## β-Al₁.₅In₀.₅O₃–β-AlIn₀.₂₅Ga₀.₇₅O₃ heterointerface, pseudomorphic on β-Al₀.₂₅Ga₁.₇₅O₃(010)
an ML model of a dielectric-dependent hybrid + SOC results
remark: this method failed a lab check
hole barrier from β-Al₁.₅In₀.₅O₃ into β-AlIn₀.₂₅Ga₀.₇₅O₃: -0.15 eV

## β-Al₁.₅In₀.₂₅Ga₀.₂₅O₃–β-Al₀.₂₅In₀.₂₅Ga₁.₅O₃ heterointerface, pseudomorphic on β-Al₁.₂₅In₀.₂₅Ga₀.₅O₃(2̄01)
an ML model of a dielectric-dependent hybrid + SOC results
remark: this method failed a lab check
hole barrier from β-Al₁.₅In₀.₂₅Ga₀.₂₅O₃ into β-Al₀.₂₅In₀.₂₅Ga₁.₅O₃: -0.33 eV

## LaScO₃–KTaO₃ heterointerface, pseudomorphic on PrScO₃(001)
an ML model of a dielectric-dependent hybrid + SOC results
remark: this method failed a lab check
hole barrier from LaScO₃ into KTaO₃: -0.03 eV

## BaSnO₃–SrSn₀.₅Ti₀.₅O₃ heterointerface, pseudomorphic on PrScO₃(001)
an ML model of a dielectric-dependent hybrid + SOC results
remark: this method failed a lab check
hole barrier from BaSnO₃ into SrSn₀.₅Ti₀.₅O₃: -0.36 eV

## β-Al0.75Ga1.25O3/β-Al0.5In0.5GaO3 on β-Al1.5In0.5O3(010)
an ML model of a dielectric-dependent hybrid + SOC results
remark: this method failed a lab check
hole barrier from β-Al₀.₇₅Ga₁.₂₅O₃ into β-Al₀.₅In₀.₅GaO₃: -0.20 eV

## KTaO₃–PbHfO₃ heterointerface, pseudomorphic on AgTa₀.₂₅Sb₀.₇₅O₃(001)
an ML model of a dielectric-dependent hybrid + SOC results
remark: this method failed a lab check
hole barrier from KTaO₃ into PbHfO₃: -1.07 eV

## La₀.₅Bi₀.₅Al₀.₅Sc₀.₅O₃–LaGa₀.₅Sc₀.₅O₃ heterointerface, pseudomorphic on SrTiO₃(001)
an ML model of a dielectric-dependent hybrid + SOC results
remark: this method failed a lab check
hole barrier from La₀.₅Bi₀.₅Al₀.₅Sc₀.₅O₃ into LaGa₀.₅Sc₀.₅O₃: 0.74 eV

## SrSn₀.₇₅Ti₀.₂₅O₃–PbHf₀.₇₅Ti₀.₂₅O₃ heterointerface, pseudomorphic on SrZr₀.₅Sn₀.₅O₃(001)
an ML model of a dielectric-dependent hybrid + SOC results
remark: this method failed a lab check
hole barrier from SrSn₀.₇₅Ti₀.₂₅O₃ into PbHf₀.₇₅Ti₀.₂₅O₃: -1.24 eV

## CaSn₀.₂₅Ti₀.₇₅O₃–Ba₀.₅Ca₀.₅SnO₃ heterointerface, pseudomorphic on Ba₀.₅Sr₀.₅ZrO₃(001)
an ML model of a dielectric-dependent hybrid + SOC results
remark: this method failed a lab check
hole barrier from CaSn₀.₂₅Ti₀.₇₅O₃ into Ba₀.₅Ca₀.₅SnO₃: 0.61 eV

## β-Al₀.₇₅In₀.₅Ga₀.₇₅O₃–β-AlGaO₃ heterointerface, pseudomorphic on β-Al₀.₂₅In₀.₂₅Ga₁.₅O₃(010)
an ML model of a dielectric-dependent hybrid + SOC results
remark: this method failed a lab check
hole barrier from β-Al₀.₇₅In₀.₅Ga₀.₇₅O₃ into β-AlGaO₃: 0.03 eV

## β-In₀.₂₅Ga₁.₇₅O₃–β-Al₁.₂₅In₀.₅Ga₀.₂₅O₃ heterointerface, pseudomorphic on β-Al₁.₂₅Ga₀.₇₅O₃(010)
an ML model of a dielectric-dependent hybrid + SOC results
remark: this method failed a lab check
hole barrier from β-In₀.₂₅Ga₁.₇₅O₃ into β-Al₁.₂₅In₀.₅Ga₀.₂₅O₃: 0.11 eV

## β-AlIn₀.₂₅Ga₀.₇₅O₃–β-AlIn₀.₅Ga₀.₅O₃ heterointerface, pseudomorphic on β-Al₁.₅In₀.₅O₃(010)
an ML model of a dielectric-dependent hybrid + SOC results
remark: this method failed a lab check
hole barrier from β-AlIn₀.₂₅Ga₀.₇₅O₃ into β-AlIn₀.₅Ga₀.₅O₃: -0.04 eV